Formula & Space group & System & Method & Formation energy [eV] \\
\hline
NiRh3Ga & Cmcm & neutral Ga vacancy, Ga-rich & ML-r²SCAN & 3.13 \\
Ag$_{2}$HgSnS$_{4}$ & I$\bar{4}$, tetragonal & neutral Sn vacancy (V$_{Sn}$), Sn-rich & ML-r²SCAN & 3.60 \\
SbAsO$_{5}$ & C2, monoclinic & neutral O vacancy (V$_{O}$), O-rich & ML-r²SCAN & 2.11 \\
Pr$_{7}$Hg$_{3}$ & P6$_{3}$mc, hexagonal & neutral Hg vacancy (V$_{Hg}$), Hg-rich & ML-r²SCAN & 1.99 \\